Surrogate-model predictions

| Compound | Case | Method | Remark | Charge transition level (+2/0) below the conduction band minimum [eV] |
|---|---|---|---|---|
| zinc-blende ZnTe | Si atom occupying a Zn site next to a missing Te atom | estimated HSE06 | shallow levels aren't counted | 1.15 |